These calculated values have been blurred a little, so none is exact

Task: estimate the approximate HSE06 result for zirconium at the aluminum position paired with germanium at the aluminum position in alpha-alumina (R-3c) (remark: some electrons of Ge_Al–Zr_Al(-3) may be the host's own; some electrons of Ge_Al–Zr_Al(-4) may be the host's own; Ge_Al–Zr_Al(-4) may not be converged; the host may rearrange around Ge_Al–Zr_Al(-4)).
Answer: charge-state transition level (4-/3-) referenced to the VBM 8.33 eV

Task: estimate the approximate HSE06 result for an interstitial copper atom paired with strontium at the hafnium position in m-hafnium oxide.
Answer: E_bind for (Sr(Hf)–Cu(i))^0 from Sr(Hf)^2- + Cu(i)^2+ (energy cost of separating the pair) 0.94 eV